Surrogate-model predictions

Ti3AlC(111)/cuprous oxide (111) stack
functional: surrogate r2SCAN+rVV10
remark: this method failed a lab check: work of separation
work of separation: 4.4 J/m²

I4/mmm HfH2(101) on I41/amd ScPO4(100)
functional: surrogate r2SCAN+rVV10
remark: this method failed a lab check: work of separation
work of separation: 1.15 J/m²